triclinic C$_{18}$H$_{17}$ClN$_{2}$O$_{2}$ [P-1], (100) slab, from the bulk band edges
functional: ML-r2SCAN+rVV10
valence band maximum below the vacuum level: 5.3 eV

monoclinic CaCrMn$_{2}$O$_{6}$ [C2/c], (110) slab, from the bulk band edges
functional: ML-HSE
valence band maximum below the vacuum level: 6.0 eV

rhombohedral Sr$_{3}$O$_{2}$(OH)$_{2}$ [R-3m], (02-21) slab, from the bulk band edges
functional: ML-HSE
valence band maximum below the vacuum level: 4.9 eV

cubic La$_{2}$MnSe$_{4}$ [Fd-3m], (111) slab, from the bulk band edges
functional: ML-HSE
valence band maximum below the vacuum level: 5.2 eV

cubic rubidium hexachlorozirconate (Rb$_{2}$ZrCl$_{6}$) [Fm-3m], (311) slab, from the bulk band edges
functional: ML-r2SCAN+rVV10
valence band maximum below the vacuum level: 7.4 eV

triclinic Ag$_{2}$Ge(SO$_{4}$)$_{2}$ [P-1], (001) slab, from the bulk band edges
functional: ML-r²SCAN
valence band maximum below the vacuum level: 6.6 eV

orthorhombic BaHo$_{2}$O$_{4}$ [Pnma], (111) slab, from the bulk band edges
functional: ML-HSE
remark: 4f levels left out
valence band maximum below the vacuum level: 5.5 eV

tetragonal ordered Sn$_{0.5}$Si$_{0.5}$As [I-42d], (001) slab, from the bulk band edges
functional: ML-HSE
valence band maximum below the vacuum level: 4.9 eV